A machine-learned model estimated all of the following values to approximate the stated functional; they are not calculations or measurements. Some random noise has been added.

This section concerns Ga occupying one Si site at the buried interface of Zn-covered Si(110) (remark: an idealized interface), whose segregation energy (best interface site versus semiconductor bulk, negative values favour pile-up) in ML-predicted r²SCAN is -0.8 eV.
The ML-predicted r²SCAN functional places the dopant segregation energy for Zn at a site normally held by Si located at the Si(001)/a-Tb2O3 boundary (remark: an idealized interface; a learned potential made the glass) at -1.2 eV.
Based on ML-predicted r²SCAN, the interface segregation energy (lowest-energy interface site minus semiconductor bulk site) for the Cu interstitial located at the Ge(111)/YIn3 (relaxed from COD 1539399) boundary (remark: an idealized interface) is estimated at -1.2 eV.
Going by ML-predicted r²SCAN, the interface segregation energy for an extra Co atom between lattice sites at the interface that Si(111) forms with LaOs2 (remark: an idealized interface) should be about -1.9 eV.
Property: dopant segregation energy; system: the B_Si substitutional defect at the V3Ge (relaxed from COD 1538974)/SiGe(110) interface (remark: an idealized interface); ML-predicted r²SCAN value: about -0.7 eV.
Result for interstitial Fe at the interface of YGe (CrB type) on Si(111) (remark: an idealized interface), ML-predicted r²SCAN level, interface segregation energy: about -1.64 eV.
The table lists the ML-predicted r²SCAN minimum segregation energy (interface minus semiconductor interior, at the most favourable site) for one P atom in place of a host Si atom at the buried interface of Li-covered Si(001) (remark: an idealized interface) as -1.3 eV.
